Surrogate-model predictions

## Si (silicon), defect pair of a substitutional Sn atom and vanadium at an interstitial site
ML-estimated hybrid DFT (HSE06) results
binding energy of the complex for Sn<sub>Si</sub> (q = 0) + vanadium<sub>i</sub> (q = +2) → (Sn<sub>Si</sub>–vanadium<sub>i</sub>) (q = +2) (energy cost of separating the pair): 0.13 eV

## 4H-silicon carbide, defect pair of K at the Si position and Se at the C position
surrogate hybrid DFT (HSE06) results
binding energy of the complex for K<sub>Si</sub> (q = -1) + Se<sub>C</sub> (q = +2) → (K<sub>Si</sub>–Se<sub>C</sub>) (q = +1) (energy cost of separating the pair): 2.1 eV

## GaN (gallium nitride), defect pair of Na at the Ga position and Ti at the Ga position
ML-estimated hybrid DFT (HSE06) results
binding energy of the complex for Na<sub>Ga</sub> (q = 0) + Ti<sub>Ga</sub> (q = +1) → (Na<sub>Ga</sub>–Ti<sub>Ga</sub>) (q = +1) (energy cost of separating the pair): 0.47 eV

## α-alumina in R-3c, defect pair of B at the Al position and Ge at the Al position
ML-predicted hybrid DFT (HSE06) results
binding energy of the complex for B<sub>Al</sub> (q = -2) + Ge<sub>Al</sub> (q = -1) → (B<sub>Al</sub>–Ge<sub>Al</sub>) (q = -3) (energy cost of separating the pair): 0.64 eV

## monoclinic HfO2 in P21/c, W on Hf's site next to interstitial Li
ML-hybrid DFT (HSE06) results
binding energy of the complex for neutral defects (energy cost of separating the pair): 1.06 eV

## β-Ga2O3 in C2/m, S on O's site next to interstitial Mn
surrogate hybrid DFT (HSE06) results
binding energy of the complex for S<sub>O</sub> (q = +4) + Mn<sub>i</sub> (q = +2) → (S<sub>O</sub>–Mn<sub>i</sub>) (q = +6) (energy cost of separating the pair): -1.87 eV